Predictions of a model fitted to DFT for possibly hypothetical materials (not calculations).

According to ML-r2SCAN+rVV10, NaLaCl4 in P212121 (remark: without LO-TO splitting) has an ω_max(Γ) of 262 1/cm.
According to ML-r2SCAN+U, Mn7V2Zn3Co6O30 in P21/c (remark: without LO-TO splitting) has an ω_max(Γ) of 806 1/cm.
According to ML-r2SCAN, ZnSiAs2 in I-42d (remark: without LO-TO splitting) has an ω_max(Γ) of 403 1/cm.
At the ML-r2SCAN+rVV10 level, Cd2SnGeN4 in I-4 (remark: without LO-TO splitting) shows an ω_max(Γ) of 739 1/cm.
At the ML-r2SCANh level, SrNdGaGeO6 in P-1 (remark: without LO-TO splitting) shows an ω_max(Γ) of 771 1/cm.
At the ML-HSE06+D3 level, Ag4HfTe4 in I-42m (remark: without LO-TO splitting) shows an ω_max(Γ) of 197 1/cm.
According to ML-r2SCAN, Sm3Ta3ZnO12 in P-3 (remark: without LO-TO splitting) has an ω_max(Γ) of 794 1/cm.
According to ML-r2SCAN, Ba4Cu2PbF14 in P-1 (remark: without LO-TO splitting) has an ω_max(Γ) of 481 1/cm.
According to ML-r2SCAN+U, Sr2LaMoO6 in C2/m (remark: without LO-TO splitting) has an ω_max(Γ) of 757 1/cm.
At the ML-r2SCAN+rVV10 level, Sr2MgAs2 in Cmc21 (remark: without LO-TO splitting) shows an ω_max(Γ) of 275 1/cm.
According to ML-r2SCAN+rVV10, K2Sb4Te2PtI8 in Fm-3m (remark: without LO-TO splitting) has an ω_max(Γ) of 192 1/cm.
At the ML-r2SCAN+U level, Ga4O9 in C2/m (remark: without LO-TO splitting) shows an ω_max(Γ) of 1227 1/cm.
According to ML-r2SCAN, Ba3Na18Er3Al5O24 in P21 (remark: without LO-TO splitting) has an ω_max(Γ) of 804 1/cm.
At the ML-r2SCAN level, CuMn2GeSe4 in R3m (remark: without LO-TO splitting) shows an ω_max(Γ) of 226 1/cm.
At the ML-r2SCAN+rVV10 level, K2BaYIn2CuSe6 in Pnma (remark: without LO-TO splitting) shows an ω_max(Γ) of 228 1/cm.
According to ML-r2SCAN+rVV10, CsPrGeSe4 in P21 (remark: without LO-TO splitting) has an ω_max(Γ) of 301 1/cm.